A fitted model's guesses for possibly hypothetical materials.

Within ML-DD-RSH-CAM, N on O's site in PrGd7Ga8O24 (Cm) (remark: further charges may be stable; 4f levels left out) is found to have a transition level above valence band (0/-1) of 2.84 eV.

Within ML-HSE, Si_{B} in β-tin tetraborate (remark: further charges may be stable) is found to have a transition level above valence band (0/-1) of 4.33 eV.

Within ML-DD-RSH-CAM, Mg on Y's site in Y2Ge2O7 (Fd-3m) (remark: further charges may be stable) is found to have a transition level above valence band (0/-1) of 1.89 eV.

Within ML-HSE, Ta_{W} in NiZrWN4 (Pnma) (remark: further charges may be stable) is found to have a transition level above valence band (0/-1) of 0.24 eV.

P vacancy in MgSnAsP (I212121) was studied in ML-DD-RSH-CAM (remark: further charges may be stable), where its transition level above valence band (0/-1) equals 1.09 eV.

Within ML-r²SCAN+rVV10 with HSE06 band edges, S_{Ga} in magnesium thiogallate (I-4) (remark: further charges may be stable) is found to have a transition level above valence band (0/-1) of 1.91 eV.

Within ML-HSE, Al_{Te} in ordered Sn0.125Ge0.875Te (R3m) (remark: further charges may be stable) is found to have a transition level above valence band (0/-1) of 0.08 eV.

Within ML-r²SCAN with HSE06 band edges, As_{C} in Ca2C (Fm-3m) (remark: further charges may be stable) is found to have a transition level above valence band (0/-1) of 1.45 eV.

Cr_{Mg} in LaMg3Bi3 (R-3) was studied in ML-r²SCAN+rVV10 with HSE06 band edges (remark: further charges may be stable), where its transition level above valence band (0/-1) equals 0.40 eV.

Within ML-DD-RSH-CAM, V_{As} in ordered AlAs0.5P0.5 (R3m) (remark: further charges may be stable) is found to have a transition level above valence band (0/-1) of 1.61 eV.

Within ML-HSE, Y_{Sb} in lithium hexafluoroantimonate (R-3) (remark: further charges may be stable) is found to have a transition level above valence band (0/-1) of 2.68 eV.

Within ML-HSE, Cl_{O} in Te(SeO3)2 (P21/c) (remark: further charges may be stable) is found to have a transition level above valence band (0/-1) of 2.02 eV.

Li_{Np} in Sm6NpO12 (R-3) was studied in ML-DD-RSH-CAM (remark: further charges may be stable; 4f levels left out), where its transition level above valence band (0/-1) equals 2.40 eV.

Within ML-HSE, Se_{As} in ZnGeAsP (Cc) (remark: further charges may be stable) is found to have a transition level above valence band (0/-1) of 1.43 eV.

Li on Zn's site in Zn4TeSe3 (R3m) was studied in ML-r²SCAN+rVV10 with HSE06 band edges (remark: further charges may be stable), where its transition level above valence band (0/-1) equals 0.07 eV.

Within ML-HSE, Al_{Ge} in barium orthogermanate (I4/mmm) (remark: further charges may be stable) is found to have a transition level above valence band (0/-1) of 0.68 eV.